According to ML-r²SCAN+rVV10 with HSE06 band edges, the WB (001) [I41/amd]/PbS (100) [Fm-3m] contact (remark: this method failed a lab check) has an electron barrier of -0.25 eV.

At the ML-r2SCAN level, the (0 0 1) surface of FeCo2P3 in C2, monoclinic shows a work function of 5.11 eV.